Values estimated by a neural network for materials that may not exist (not calculations).

compound & symmetry & theory & result \\
\hline
YCo2PdZn2 & P-62m & ML-DFT-r2SCAN & plasma frequency ω$_p$ 3.2 eV \\
Cu$_3$S$_2$Br$_2$ & #10 & ML-DFT-r2SCAN & plasma frequency ω$_p$ 2.1 eV \\
Cu$_5$Sc$_8$Ge & #82 & ML-DFT-r2SCAN & plasma frequency ω$_p$ 1.5 eV \\
Pd$_6$YCa & #123 & ML-DFT-r2SCAN & plasma frequency ω$_p$ 4.4 eV \\
NiV$_6$Si & #200 & ML-DFT-r2SCAN & plasma frequency ω$_p$ 2.8 eV \\
Re$_3$Zr$_6$Ca$_2$Li$_3$ & #166 & ML-DFT-r2SCAN & plasma frequency ω$_p$ 2.4 eV \\
Ru$_3$OsZr$_4$ & #123 & ML-DFT-r2SCAN & plasma frequency ω$_p$ 4.3 eV \\
Cu4ZnO3 & P2/m & ML-DFT-r2SCAN & plasma frequency ω$_p$ 1.1 eV \\
Er$_2$SbS & #164 & ML-r2SCAN+rVV10 & plasma frequency ω$_p$ 3.7 eV \\
Ni$_{16}$Mg$_6$Ge$_7$ & #225 & ML-DFT-r2SCAN & plasma frequency ω$_p$ 2.8 eV \\
MgV2Rh9 & P4/mmm & ML-DFT-r2SCAN & plasma frequency ω$_p$ 4.9 eV \\
Mg2Pt3IrGe4 & P-4m2 & ML-DFT-r2SCAN & plasma frequency ω$_p$ 4.4 eV \\
TcMo$_5$ & #65 & ML-DFT-r2SCAN & plasma frequency ω$_p$ 6.9 eV \\
Au$_2$Pd$_9$Y & #123 & ML-DFT-r2SCAN & plasma frequency ω$_p$ 4.0 eV \\
Al2Pt5 & C2/c & ML-DFT-r2SCAN & plasma frequency ω$_p$ 3.4 eV \\
ZnDyLaGe & #38 & ML-DFT-r2SCAN & plasma frequency ω$_p$ 2.5 eV \\
Rh$_5$Sc$_2$Te & #160 & ML-DFT-r2SCAN & plasma frequency ω$_p$ 2.8 eV \\
MoIr$_3$Sb$_4$ & #10 & ML-DFT-r2SCAN & plasma frequency ω$_p$ 4.4 eV \\
Ag$_5$Mn$_2$Sc$_4$ & #10 & ML-DFT-r2SCAN & plasma frequency ω$_p$ 3.0 eV \\
MgZn$_7$Si$_2$Ag$_3$Bi & #164 & ML-DFT-r2SCAN & plasma frequency ω$_p$ 5.3 eV \\
MoV$_3$Hf$_2$ & #166 & ML-DFT-r2SCAN & plasma frequency ω$_p$ 3.5 eV \\
Zn$_6$Ni & #65 & ML-DFT-r2SCAN & plasma frequency ω$_p$ 6.8 eV \\
PtNi$_{14}$Fe & #38 & ML-DFT-r2SCAN & plasma frequency ω$_p$ 5.4 eV \\
BiZnCsAs & #139 & ML-r2SCAN+rVV10 & plasma frequency ω$_p$ 4.1 eV \\
PdMn$_8$ & #139 & ML-DFT-r2SCAN & plasma frequency ω$_p$ 3.4 eV \\
ZnZrTe & #194 & ML-DFT-r2SCAN & plasma frequency ω$_p$ 2.6 eV \\
InPdRuSc & #216 & ML-DFT-r2SCAN & plasma frequency ω$_p$ 3.1 eV \\
Mo$_3$HfO$_6$ & #83 & ML-DFT-r2SCAN & plasma frequency ω$_p$ 1.5 eV \\
Nb16V7Bi8Pd & P42/mmc & ML-r2SCAN, from the Fermi surface & ⟨ω$_p$⟩ 1.8 eV \\
Co$_{27}$Fe$_9$V$_8$Al$_4$ & #107 & ML-DFT-r2SCAN & plasma frequency ω$_p$ 2.7 eV \\
Zn$_2$AgMg & #59 & ML-DFT-r2SCAN & plasma frequency ω$_p$ 7.5 eV \\
Zn$_2$Mg$_5$Sr & #44 & ML-DFT-r2SCAN & plasma frequency ω$_p$ 5.4 eV \\